Estimated by a model fitted to DFT

compound  symmetry  case  method  remark  result
InGaZnO4  P2/m  Be on Zn's site next to La on Ga's site, an ordered alloy  surrogate HSE06  -  pairing energy for neutral pair from neutral constituents (energy cost of separating the pair) 0.37 eV
HfSiO4  I41/amd  Ga on Si's site next to Sn on Hf's site  ML-HSE06  shallow levels aren't counted  transition level ε(-/3-) measured from the VBM 5.58 eV
monoclinic hafnium dioxide  P2_1/c, monoclinic  tellurium incorporated on the oxygen sublattice neighboring strontium incorporated on the hafnium sublattice  ML-HSE06  shallow levels aren't counted  transition level ε(2+/0) measured from the VBM 1.88 eV
zinc-blende gallium monoarsenide  F-43m, cubic  cobalt interstitial neighboring tantalum incorporated on the gallium sublattice  surrogate HSE06  shallow levels aren't counted  transition level ε(2+/+) measured from the VBM 0.48 eV
GaSb  F-43m  Ge migration by the vacancy mechanism, zinc-blende, on Ga's site, paired with a vacancy of Ga, charge -1  surrogate HSE06  -  migration barrier 1.75 eV
zincite (zinc monoxide)  -  vacant oxygen site neighboring hafnium incorporated on the zinc sublattice  ML-HSE06  -  pairing energy for EF at the VBM (energy cost of separating the pair) -1.88 eV
rutile tin(IV) oxide  -  silicon incorporated on the tin sublattice neighboring magnesium incorporated on the tin sublattice  ML-predicted HSE06  -  pairing energy for (Mg_Sn–Si_Sn)^0 formed from Mg_Sn^0 + Si_Sn^0 (energy cost of separating the pair) 0.93 eV
cubic carbon (C)  Fd-3m, cubic  diffusion of interstitial molybdenum, diamond-cubic, +2 charge state  estimated HSE06  -  migration barrier 3.42 eV
zircon-type ZrSiO4  -  manganese interstitial neighboring titanium incorporated on the silicon sublattice  ML-estimated HSE06  shallow levels aren't counted  transition level ε(3+/2+) measured from the VBM 1.77 eV
trigonal lanthanum(III) oxide (La2O3)  P-3m1, trigonal  diffusion of interstitial tantalum, hexagonal, +2 charge state  ML-estimated r2SCAN  -  migration barrier 1.87 eV
cubic zinc telluride (ZnTe)  F-43m, cubic  diffusion of zinc-site hafnium via zinc vacancies, zinc-blende, neutral  ML-predicted r2SCAN  -  migration barrier 1.46 eV
zinc-blende InP  F-43m  As on In's site next to C on P's site  ML-predicted HSE06  shallow levels aren't counted  transition level ε(+/0) measured from the VBM 0.98 eV
tetragonal zirconium oxide (ZrO2)  P4_2/nmc, tetragonal  diffusion of zirconium-site silicon via zirconium vacancies, tetragonal, -4 charge state  ML-predicted r2SCAN  -  migration barrier 2.72 eV
beta-gallia  C2/m, monoclinic  fluorine interstitial neighboring aluminum incorporated on the gallium sublattice  surrogate HSE06  shallow levels aren't counted  transition level ε(0/-) measured from the VBM 1.37 eV
SiC  P63mc  N migration by the vacancy mechanism, 4H, on Si's site, paired with a vacancy of Si, charge -1  estimated HSE06  -  migration barrier 6.77 eV
α-aluminium oxide  -  calcium incorporated on the aluminum sublattice neighboring beryllium incorporated on the aluminum sublattice  ML-estimated HSE06  -  pairing energy for EF at the VBM (energy cost of separating the pair) 0.27 eV
Y2O3  Ia-3  S migration by the vacancy mechanism, bixbyite, on O's site, paired with a vacancy of O, charge 0  ML-predicted HSE06  -  migration barrier 2.93 eV
hexagonal trisilicon tetranitride (Si3N4)  P6_3/m, hexagonal  diffusion of interstitial indium, β-phase, +3 charge state  ML-r2SCAN  -  migration barrier 0.18 eV
wurtzite gallium mononitride  P6_3mc, hexagonal  sodium incorporated on the gallium sublattice neighboring carbon incorporated on the gallium sublattice  surrogate HSE06  -  pairing energy for neutral pair from neutral constituents (energy cost of separating the pair) 4.46 eV
diamond cubic elemental silicon  -  vanadium interstitial neighboring substitutional bromine  ML-predicted HSE06  -  pairing energy for (Br_Si–vanadium_i)^2+ formed from Br_Si^+ + vanadium_i^+ (energy cost of separating the pair) 0.78 eV
bixbyite indium sesquioxide  Ia-3, cubic  scandium incorporated on the indium sublattice neighboring calcium incorporated on the indium sublattice  estimated HSE06  -  pairing energy for (Ca_In–Sc_In)^+ formed from Ca_In^+ + Sc_In^0 (energy cost of separating the pair) 0.47 eV
cubic boron monoarsenide (BAs)  F-43m, cubic  diffusion of interstitial gold, zinc-blende, -1 charge state  ML-estimated HSE06  -  migration barrier 1.47 eV
cubic cadmium(II) telluride (CdTe)  F-43m, cubic  diffusion of cadmium-site niobium via cadmium vacancies, zinc-blende, +1 charge state  surrogate r2SCAN  -  migration barrier 1.51 eV
bromellite (beryllium monoxide)  -  vacant oxygen site neighboring scandium incorporated on the beryllium sublattice  ML-estimated HSE06  -  pairing energy for (Sc_Be–Va_O)^2- formed from Sc_Be^- + Va_O^- (energy cost of separating the pair) 4.9 eV